Estimates, from a fitted model

Columns: ML-estimated high-frequency permittivity; ML-estimated thermal conductivity [W/(m K)]; ML-estimated Debye temperature θ_D [K]; ML-estimated melting point [K]
Ba2Mg2Bi12S22 (R-3m), 11.6, 0.64, 210, 1155
Al₀.₁₂Ga₀.₃₈In₀.₄₈Ce₀.₀₂P, 9.0, 6.8, 350, 1322
K₃Ge₂Br₃Cl₈, 3.00, 0.68, 160, 577
Sm₂S₃I₂O₁₄, 3.16, 1.6, 280, 1025
CoH2Se2O8, 3.00, 2.1, 340, 726
TbGaO3 (Pnma), 3.98, 5.7, 520, 2071
gallium monoxide, 3.95, 20, 370, 1619
Ge₂PbI₁₀, 5.8, 0.40, 110, 505
RbYO₂, 3.36, 4.1, 400, 2135
Ti₂Li₂La₂TeO₁₁, 4.36, 1.7, 480, 1759
Ca₀.₉₆Sr₀.₀₄F₂ (Fm3̄m, #225), 2.06, 7.1, 500, 1634
LiO₅SbSi, 2.98, 4.7, 550, 1605
Eu₂SiTe₄, 8.3, 0.9, 160, 1240
ISb, 10.6, 0.9, 120, 594
KNa(NH2)2, 2.42, 2.3, 350, 500
SN₀.₄O₁.₆, 2.95, 2.5, 220, 314
Ag₃IO₅ (Cmcm, #63), 4.80, 1.3, 190, 863
Rb₄EuTeI₁₀, 4.21, 0.41, 100, 726
BaAg₂MnS₄, 6.4, 0.79, 200, 1217
KP3, 5.8, 2.6, 230, 770
Co₀.₀₀₉₁Ir₀.₉₀₀₉Se₂, 16.6, 5.0, 250, 1493
RbFe(SO4)2, 2.94, 3.2, 360, 1002
platinum(IV) bromide (Pbca, #61), 5.7, 1.5, 120, 486
Na₃Y₃AgF₁₃, 2.06, 1.6, 370, 1052